Estimated by a model fitted to DFT

[ML-predicted r²SCAN+rVV10] Re(0001)/NbO(110) (niobium monoxide type) interface (remark: this method has passed no lab check, and failed one on pairs that react): separation work = 3.58 J/m^2
[ML-predicted r²SCAN+rVV10] Im-3m Li(110) on P6₃/mmc GaSe(0001) (remark: this method failed a lab check: work of separation): ideal work of separation (W_sep) = 0.75 J/m^2
[ML-predicted r²SCAN+rVV10] P4/nmm ZrS(001) on I4/mcm CuAl₂(211): ideal work of separation (W_sep) = 0.99 J/m^2
[ML-predicted r²SCAN+rVV10] I4/mmm Ca₄As₂O(001) on Fm-3m CaS(100): ideal work of separation (W_sep) = 0.49 J/m^2
[ML-predicted r²SCAN+rVV10] Fd-3m Ti₂C(111) on P4/mbm V₃B₂(110): ideal work of separation (W_sep) = 5.68 J/m^2
[ML-predicted r²SCAN+rVV10] R-3m CuGaO₂(01-12) on Immm Na₂PtO₂(001): ideal work of separation (W_sep) = 0.81 J/m^2
[ML-predicted r²SCAN+rVV10] P63/mmc Zr(10-10) on Fd-3m PrMg2(100): ideal work of separation (W_sep) = 2.35 J/m^2
[ML-predicted r²SCAN+rVV10] P4/mmm CoPt(100) on R-3m KLaO₂(10-14) (remark: this method failed a lab check: work of separation): ideal work of separation (W_sep) = 1.59 J/m^2
[ML-predicted r²SCAN+rVV10] Cmc2₁ MoP₂(111) on P6₃/mmc Hf₃Al₃C₅(0001): ideal work of separation (W_sep) = 2.74 J/m^2
[ML-predicted r²SCAN+rVV10] P63/mmc CuScO2(11-20) on F-43m ZnS(110): ideal work of separation (W_sep) = 0.9 J/m^2
[ML-predicted r²SCAN+rVV10] Pm-3m YMg(100) on Fd-3m C(100) (remark: this method failed a lab check: work of separation): ideal work of separation (W_sep) = 5.42 J/m^2
[ML-predicted r²SCAN+rVV10] P6₃/mmc Er(10-11) on I4/mcm Mo₅Si₃(100): ideal work of separation (W_sep) = 3.51 J/m^2
[ML-predicted r²SCAN+rVV10] I4/m Ti₄O₅(101) on Fm-3m ScSe(100): ideal work of separation (W_sep) = 1.81 J/m^2
[ML-predicted r²SCAN+rVV10] Pm-3n Mo3Si(111) on P63/mmc MoSe2(0001) (remark: this method failed a lab check: work of separation): ideal work of separation (W_sep) = 1.42 J/m^2
[ML-predicted r²SCAN+rVV10] Pm-3m SrTl(111) on Fm-3m LiH(100) (remark: this method failed a lab check: work of separation): ideal work of separation (W_sep) = 0.38 J/m^2
[ML-predicted r²SCAN+rVV10] P6₃/mmc Tm(0001) on P-3m1 Sm₂O₂S(0001) (remark: this method failed a lab check: work of separation): ideal work of separation (W_sep) = 2.72 J/m^2